Surrogate-model predictions

## baddeleyite-type HfO₂, Na at the Hf position complexed with C at the O position (Na_Hf–C_O)
estimated HSE06 results
remark: shallow levels aren't counted
transition level below conduction band (-3/-5): 1.46 eV

## BN (F-43m), Na on B's site next to Re on B's site
ML-HSE06 results
remark: shallow levels aren't counted
transition level below conduction band (+2/+1): 5.37 eV

## GaAs, Fe interstitial complexed with Y at the Ga position (Feᵢ–Y_Ga)
estimated HSE06 results
remark: shallow levels aren't counted
transition level below conduction band (+1/0): 0.59 eV

## α-Al₂O₃, Na interstitial complexed with Ca at the Al position (Naᵢ–Ca_Al)
surrogate HSE06 results
remark: shallow levels aren't counted
transition level below conduction band (+2/+1): 7.74 eV

## bixbyite In₂O₃, Mn at the In position complexed with Li at the In position (Mn_In–Li_In)
surrogate HSE06 results
remark: shallow levels aren't counted
transition level below conduction band (-1/-2): 0.23 eV